amorphous Al68B32 at 2.385 g/cm³ was studied in ML-r²SCAN+rVV10 (remark: a learned potential made the glass; the potential biases the coordination), where its mean coordination equals 5.9.
Ta-Zr-Ge metallic glass (33 at.% Zr and 26 at.% Ge, balance Ta) was studied in ML-r2SCAN (remark: a learned potential made the glass), where its mean coordination equals 12.0.
a-Te-As-Ge-Sb (23 at.% As, 21 at.% Ge and 6 at.% Sb, balance Te) was studied in ML-r²SCAN+rVV10 (remark: a learned potential made the glass), where its mean coordination equals 2.7.
amorphous Ge53Ga12Se35 was studied in ML-r²SCAN+rVV10 (remark: a learned potential made the glass), where its mean coordination equals 3.4.
Within ML-r2SCAN, Fe-Zr-B metallic glass (25 at.% Zr and 13 at.% B, balance Fe) (remark: a learned potential made the glass) is found to have a mean coordination of 12.0.
a-Te-Se-In (20 at.% Se and 8 at.% In, balance Te) was studied in ML-r²SCAN+rVV10 (remark: a learned potential made the glass), where its mean coordination equals 2.5.
Within ML-r²SCAN+rVV10, amorphous Ag24Sb17Zr16Se43 (remark: a learned potential made the glass) is found to have a mean coordination of 5.2.
Within ML-r²SCAN+rVV10, a-Cu-H-C (29 at.% H and 7 at.% C, balance Cu, 2.500 g/cm3) (remark: a learned potential made the glass; the potential biases the coordination) is found to have a mean coordination of 6.9.
amorphous Sb27Ge12Se43Te18 was studied in ML-r²SCAN+rVV10 (remark: a learned potential made the glass), where its mean coordination equals 2.6.
Within ML-r²SCAN+rVV10, a-Se-Ge-As (29 at.% Ge and 15 at.% As, balance Se) (remark: a learned potential made the glass) is found to have a mean coordination of 2.7.
La-B metallic glass (23 at.% B, balance La) was studied in ML-r2SCAN (remark: a learned potential made the glass), where its mean coordination equals 11.1.
Within ML-r2SCAN, Fe-B-Co-Cr metallic glass (30 at.% B, 17 at.% Co and 9 at.% Cr, balance Fe) (remark: a learned potential made the glass) is found to have a mean coordination of 12.0.
Within ML-r2SCAN, Co-Ta-Si metallic glass (13 at.% Ta and 5 at.% Si, balance Co) (remark: a learned potential made the glass) is found to have a mean coordination of 12.5.
a-C-Co-B (35 at.% Co and 6 at.% B, balance C) was studied in ML-r2SCAN (remark: a learned potential made the glass), where its mean coordination equals 7.6.
a-Sb-Se-Te-As (27 at.% Se, 27 at.% Te and 16 at.% As, balance Sb) was studied in ML-r²SCAN+rVV10 (remark: a learned potential made the glass), where its mean coordination equals 2.6.
a-As-Te-Ge (19 at.% Te and 12 at.% Ge, balance As) was studied in ML-r²SCAN+rVV10 (remark: a learned potential made the glass), where its mean coordination equals 2.9.
Mg-Zr-Ti metallic glass (29 at.% Zr and 17 at.% Ti, balance Mg) was studied in ML-r2SCAN (remark: a learned potential made the glass), where its mean coordination equals 12.4.
Within ML-r2SCAN, amorphous Fe49Te28Ti23 (remark: a learned potential made the glass) is found to have a mean coordination of 9.8.
a-Si₀.₃₅₇C₀.₄₄₃N₀.₂:H (30 at.% H, 2.404 g/cm3) was studied in ML-r²SCAN+rVV10 (remark: a learned potential made the glass; the potential biases the coordination), where its mean coordination equals 3.7.
a-Te-Si-Sb (30 at.% Si and 9 at.% Sb, balance Te) was studied in ML-r²SCAN+rVV10 (remark: a learned potential made the glass), where its mean coordination equals 2.7.
Within ML-r²SCAN+rVV10, a-Te-Ge-Si (33 at.% Ge and 14 at.% Si, balance Te) (remark: a learned potential made the glass) is found to have a mean coordination of 2.9.
amorphous Sb19Lu20Si18Te43 was studied in ML-r²SCAN+rVV10 (remark: a learned potential made the glass), where its mean coordination equals 4.0.
Within ML-r2SCAN, amorphous Co67Ti33 (remark: a learned potential made the glass) is found to have a mean coordination of 12.6.
a-Bi-Te-P-Sb (23 at.% Te, 11 at.% P and 6 at.% Sb, balance Bi) was studied in ML-r²SCAN+rVV10 (remark: a learned potential made the glass), where its mean coordination equals 3.9.
Within ML-r²SCAN+rVV10, amorphous Si25Ge22Te25Se28 (remark: a learned potential made the glass) is found to have a mean coordination of 2.9.
Within ML-r²SCAN+rVV10, a-Sb-S-Te-Se (20 at.% S, 14 at.% Te and 5 at.% Se, balance Sb) (remark: a learned potential made the glass) is found to have a mean coordination of 2.8.
a-Se-Te-Ge (24 at.% Te and 5 at.% Ge, balance Se) was studied in ML-r²SCAN+rVV10 (remark: a learned potential made the glass), where its mean coordination equals 2.1.
Within ML-r²SCAN+rVV10, amorphous C80H20 at 1.823 g/cm³ (remark: a learned potential made the glass; the potential biases the coordination) is found to have a mean coordination of 3.1.
a-Ge-Nb-As-Sb (39 at.% Nb, 6 at.% As and 4 at.% Sb, balance Ge) was studied in ML-r²SCAN+rVV10 (remark: a learned potential made the glass), where its mean coordination equals 8.9.
amorphous Ge24Sb12Se57S7 was studied in ML-r²SCAN+rVV10 (remark: a learned potential made the glass), where its mean coordination equals 2.6.
amorphous Zn22Sb12S66 was studied in ML-r²SCAN+rVV10 (remark: a learned potential made the glass), where its mean coordination equals 3.0.
Within ML-r²SCAN+rVV10, a-Se-Ge-Ga (44 at.% Ge and 11 at.% Ga, balance Se) (remark: a learned potential made the glass) is found to have a mean coordination of 3.2.